{"compound": "AlS6F2", "space_group": "C2/m", "system": "(31-2) face, from the bulk band edges", "method": "ML-r²SCAN+rVV10", "VBM depth below vacuum [eV]": 6.01}
{"compound": "NbCr2/4H-SiC(0001)", "method": "ML-r²SCAN", "interface energy E_int [J m⁻²]": 1.83}
{"compound": "YTmO2BrCl", "space_group": "P3m1", "method": "ML-PBEsol", "bulk modulus B_0 [GPa]": 35.4}
{"compound": "amorphous AlZnOx (Al:Zn = 51:49)", "method": "ML-r²SCAN with HSE06's shift", "remark": "a learned potential made the glass; this method failed a lab check", "predicted Tauc gap [eV]": 3.56}
{"compound": "PuRh5", "space_group": "P6/mmm", "system": "(30-31) surface", "method": "ML-r²SCAN", "work function Φ [eV]": 4.21}
{"compound": "amorphous B60Nb27Ti13 oxide", "method": "ML-r²SCAN+rVV10", "remark": "a learned potential made the glass", "E [GPa]": 52.7}
{"compound": "La8Sn3GeIr4", "space_group": "Cccm", "method": "ML-r²SCAN", "shear elastic modulus [GPa]": 23.4}
{"compound": "Y2GeWO8", "space_group": "I-4", "method": "ML-r²SCAN", "conduction-band effective mass [m_0]": 2.75}
{"compound": "Nb2Po5", "space_group": "C2/m", "method": "ML-r²SCAN+rVV10", "formation enthalpy [eV per atom]": -0.22}
{"compound": "film of HfRe on amorphous SiO2", "method": "ML-r²SCAN", "remark": "a learned potential made the glass", "work per unit area to separate the interface without relaxation [J m⁻²]": 2.88}
{"compound": "strontium metaniobate (SrNb2O6)", "space_group": "Pbcn", "method": "ML-r²SCAN", "ε(0)": 17.6}
{"compound": "InPd2Ca3", "space_group": "P4/mmm", "method": "ML-r²SCAN", "Drude plasma frequency [eV]": 5.15}
{"compound": "amorphous Si89Ta11 oxide", "method": "ML-r²SCAN", "remark": "a learned potential made the glass", "DC dielectric constant": 4.55}
{"compound": "Cr2O3(01-12) (R-3c)/Rb2PtC2(11-20) (P-3m1) interface", "method": "ML-r²SCAN+rVV10", "remark": "this method failed a lab check", "work of separation [J m⁻²]": 0.84}
{"compound": "cadmium oxide (CdO)", "space_group": "Fm-3m", "system": "v_O migration, ion charge: -2, path: the easiest", "method": "ML-HSE06 on a learned potential's paths", "migration energy ΔE_m [eV]": 1.22}
{"compound": "NbTmCa2O6", "space_group": "Pc", "method": "ML-r²SCAN", "conduction-band effective mass [m_0]": 2.44}